Predictions of a model fitted to DFT for known or invented materials (not calculations)

We ran ML-r2SCAN meta-GGA on the (031) NbZn3 surface in Imm2 and found that its H2O adsorption energy (r2SCAN) is -0.78 eV.